Machine-learning estimates, not calculations

According to estimated HSE06, the Ta$_{\mathrm{Hf}}$–C$_{\mathrm{i}}$ center in ferroelectric orthorhombic hafnium(IV) oxide (remark: shallow levels aren't counted) has a transition level above valence band (-2/-3) of 5.2 eV.
At the ML-predicted r2SCAN level, interstitial Mo (Mo$_{\mathrm{i}}$) diffusion in rutile germanium(IV) oxide (space group P4$_{2}$/mnm, no. 136) (+3 charge state) shows a migration barrier of 2.18 eV.
According to surrogate HSE06, the Sr$_{\mathrm{Si}}$–Mn$_{\mathrm{i}}$ center in diamond cubic elemental silicon has a binding energy (positive if they attract) (Sr_Si(-1) + Mn_i(+1) → Sr_Si–Mn_i(0)) of 1.73 eV.
According to ML-estimated HSE06, Si on Ca's site next to Y on Ca's site in CaF2 (space group Fm-3m) (remark: shallow levels aren't counted) has a transition level below conduction band (-1/-3) of 0.46 eV.
At the ML-predicted HSE06 level, interstitial Au (Au$_{\mathrm{i}}$) diffusion in monoclinic zirconium(IV) oxide (space group P2$_{1}$/c, no. 14) (+1 charge state) shows a migration barrier of 2.22 eV.
At the ML-predicted HSE06 level, the Sc$_{\mathrm{Si}}$–Fe$_{\mathrm{i}}$ center in 4H-carborundum (remark: shallow levels aren't counted) shows a transition level above valence band (0/-1) of 2.65 eV.
According to estimated HSE06, the Hf$_{\mathrm{Ti}}$–In$_{\mathrm{Ti}}$ center in anatase (titanium(IV) oxide) has a binding energy (positive if they attract) (between neutral defects) of -0.02 eV.
According to ML-HSE06, S on O's site next to interstitial O in alpha-SnO (space group P4/nmm) has a binding energy (positive if they attract) (between neutral defects) of 0.23 eV.
At the ML-HSE06 level, Ru migration by the interstitial mechanism in ZnO (space group P63mc) (wurtzite, charge +2) shows a migration barrier of 1.55 eV.
At the estimated HSE06 level, the As$_{\mathrm{O}}$–Nb$_{\mathrm{Sn}}$ center in tetragonal rutile tin(IV) oxide (remark: shallow levels aren't counted) shows a transition level above valence band (+1/0) of 1.7 eV.
At the estimated HSE06 level, the Na$_{\mathrm{B}}$–H$_{\mathrm{i}}$ center in h-boron nitride shows a binding energy (positive if they attract) (Na_B(-1) + H_i(+1) → Na_B–H_i(0)) of 3.82 eV.
According to ML-HSE06, the Sc$_{\mathrm{Ga}}$–K$_{\mathrm{i}}$ center in alpha-gallium mononitride has a binding energy (positive if they attract) (Sc_Ga(0) + K_i(+1) → Sc_Ga–K_i(+1)) of 0.15 eV.
At the ML-HSE06 level, the As$_{\mathrm{N}}$–Nb$_{\mathrm{Al}}$ center in wurtzite aluminium nitride shows a binding energy (positive if they attract) (As_N(0) + Nb_Al(0) → As_N–Nb_Al(0)) of 0.72 eV.
At the ML-r2SCAN level, diffusion of the Nb$_{\mathrm{Al}}$-V$_{\mathrm{Al}}$ complex in corundum aluminum(III) oxide (space group R$\bar{3}$c, no. 167) (-1 charge state) shows a migration barrier of 2.78 eV.
According to ML-HSE06, the V$_{\mathrm{Zr}}$–V$_{\mathrm{Zr}}$ center in ordered Hf$_{0.5}$Zr$_{0.5}$O$_{2}$ (space group Pc, no. 7) (an ordered alloy) (remark: shallow levels aren't counted) has a transition level above valence band (-6/-8) of 2.58 eV.
According to ML-estimated HSE06, the B$_{\mathrm{Si}}$–S$_{\mathrm{O}}$ center in zircon (ZrSiO$_{4}$) has a binding energy (positive if they attract) (between neutral defects) of 1.83 eV.